Surrogate-model predictions

monoclinic HfO2, Mg on the Hf site next to a K atom at an interstitial site by ML-estimated HSE06 -> binding energy with pair and constituents neutral 4.9 eV
3C-SiC, Ti_Si–V_Si complex carrying total charge -1 by estimated r2SCAN -> migration barrier 4.28 eV